Predictions of a model fitted to DFT for real and hypothetical materials:

At the ML-r2SCAN+U level, Mg1 Nd2 O4 in P42/ncm shows a vibrational free energy at 1000 K of -252 meV atom⁻¹.
According to ML-r2SCAN meta-GGA, Ag2 Be1 S4 Sn1 in I-4 has a vibrational free energy at 1000 K of -375 meV atom⁻¹.
According to ML-r2SCAN+U, CrW7(P2O7)8 in P-1 has a vibrational free energy at 1000 K of -145 meV atom⁻¹.
According to ML-r2SCAN meta-GGA, Cr12 Ga2 Mg3 Se8 Te16 in P212121 has a vibrational free energy at 1000 K of -418 meV atom⁻¹.
At the ML-r2SCAN meta-GGA level, Hf2 Ni4 Pd3 Y3 in C2221 shows a vibrational free energy at 1000 K of -442 meV atom⁻¹.
At the ML-r2SCAN meta-GGA level, HfSnO4 in Pc shows a vibrational free energy at 1000 K of -207 meV atom⁻¹.
At the ML-r2SCAN meta-GGA level, Ge1 In2 O2 in P2/m shows a vibrational free energy at 1000 K of -355 meV atom⁻¹.
At the ML-r2SCAN meta-GGA level, Ca1 Co2 Mg3 in Cmcm shows a vibrational free energy at 1000 K of -365 meV atom⁻¹.
At the ML-r2SCAN+rVV10 level, Ac3 Sb7 Th1 in Imm2 shows a vibrational free energy at 1000 K of -533 meV atom⁻¹.
According to ML-r2SCAN meta-GGA, PrAgOSe in P4/nmm has a vibrational free energy at 1000 K of -415 meV atom⁻¹.
According to ML-r2SCAN+rVV10, ordered Sb2Se0.5S2.5 in P1 has a vibrational free energy at 1000 K of -441 meV atom⁻¹.
According to ML-r2SCAN+U, BiCrF6 in R-3 has a vibrational free energy at 1000 K of -309 meV atom⁻¹.
At the ML-r2SCAN meta-GGA level, P7 Pd12 Y1 Zr1 in Pna21 shows a vibrational free energy at 1000 K of -391 meV atom⁻¹.
According to ML-r2SCAN+rVV10, Ca4 Sb3 in I-43d has a vibrational free energy at 1000 K of -464 meV atom⁻¹.
At the ML-r2SCAN meta-GGA level, Au1 Pb4 Rb3 in Pmmn shows a vibrational free energy at 1000 K of -648 meV atom⁻¹.
According to ML-r2SCAN meta-GGA, Ag2 Fe1 S4 Sn1 in P-1 has a vibrational free energy at 1000 K of -425 meV atom⁻¹.
At the ML-r2SCAN meta-GGA level, Ho1 S8 V4 in C2/c shows a vibrational free energy at 1000 K of -306 meV atom⁻¹.
According to ML-r2SCAN meta-GGA, C1 W2 in Pnma has a vibrational free energy at 1000 K of -280 meV atom⁻¹.
At the ML-r2SCAN+U level, Ca2 O8 Pt3 in P-4b2 shows a vibrational free energy at 1000 K of -198 meV atom⁻¹.
According to ML-r2SCAN+rVV10, ordered TaTe8S4Mo0.5W1.5 in Pc has a vibrational free energy at 1000 K of -421 meV atom⁻¹.
At the ML-r2SCAN meta-GGA level, Cu2 Eu1 in P6/mmm shows a vibrational free energy at 1000 K of -485 meV atom⁻¹.
At the ML-r2SCAN+rVV10 level, Au1 Ca1 Sr1 Te3 in Pnma shows a vibrational free energy at 1000 K of -547 meV atom⁻¹.
According to ML-r2SCAN meta-GGA, Ba4 Ca2 Ga3 O9 in P1 has a vibrational free energy at 1000 K of -318 meV atom⁻¹.
According to ML-r2SCAN+rVV10, Cd4 S6 Si1 in Cc has a vibrational free energy at 1000 K of -386 meV atom⁻¹.